## a-B0.75Al0.25O0.719N0.521
ML-r2SCAN+rVV10 results
remark: a learned potential made the glass
modulus of elasticity in tension: 96 GPa

## ScH2 on AlGaAs2(110)
ML-r²SCAN results
energy per unit interface area: 0.47 J/m^2

## (130)-oriented orthorhombic Hf4Rh2Zn surface [Cmcm]
ML-r2SCAN+rVV10 results
E_vac − EF: 4.15 eV

## tetragonal AgCu3Pd2 [P4/mmm]
ML-r²SCAN results
plasma frequency: 6.33 eV

## CoSi2(110)/monolayer Bi2Se3
ML-r2SCAN+rVV10 with HSE06 band edges results
remark: this method failed a lab check
n-type Schottky barrier height: -0.61 eV

## (121)-oriented orthorhombic O6SiSn2 surface [Pnma]
ML-r²SCAN results
ionisation energy: 7.60 eV

## monoclinic AgRhSr4 [C2/c]
ML-r²SCAN results
bulk modulus B0: 22.3 GPa

## triclinic STe [P1], one sulfur and one tellurium atom with their lattice sites swapped, charge: 0
ML-r2SCAN+rVV10 results
formation energy of a close antisite pair: 0.01 eV